crystal	symmetry	method	result
Rb₄Nb₄SbO₂₄B₇	P1	ML-r²SCAN, quasi-harmonic to first order	average linear CTE at room temperature (r2SCAN) 10 ppm/°C
AlMgPS	R3m	ML-r²SCAN+rVV10, quasi-harmonic to first order	average linear CTE at room temperature (r2SCAN) 4 ppm/°C
Ir₃Ta	Pm3̄m	ML-r²SCAN, quasi-harmonic to first order	average linear CTE at room temperature (r2SCAN) 6 ppm/°C
VW3Cr2	P4/mmm	ML-r²SCAN	direction-averaged coefficient of linear thermal expansion (CLTE) at room temperature 5 ppm/°C
Pd₃Rh₂Sc₄	P3̄m1	ML-r²SCAN	direction-averaged coefficient of linear thermal expansion (CLTE) at room temperature 12 ppm/°C
ZnCa₂C₆	P3̄m1	ML-r²SCAN	direction-averaged coefficient of linear thermal expansion (CLTE) at room temperature 13 ppm/°C
Zn₉Ag₂Ca	Cm	ML-r²SCAN, quasi-harmonic to first order	average linear CTE at room temperature (r2SCAN) 21 ppm/°C
HfSr₂O₄	Pbam	ML-r²SCAN, quasi-harmonic to first order	average linear CTE at room temperature (r2SCAN) 10 ppm/°C
VSn₇O₁₆	Immm	ML-r²SCAN	direction-averaged coefficient of linear thermal expansion (CLTE) at room temperature 4 ppm/°C
Y6WO12	R-3	ML-r²SCAN	direction-averaged coefficient of linear thermal expansion (CLTE) at room temperature 8 ppm/°C
NiCuAs₂P₂O₁₂	P1̄	ML-r²SCAN, quasi-harmonic to first order	average linear CTE at room temperature (r2SCAN) 6 ppm/°C
Al₂ZnSi₂Pd₇	I4₁/amd	ML-r²SCAN, quasi-harmonic to first order	average linear CTE at room temperature (r2SCAN) 13 ppm/°C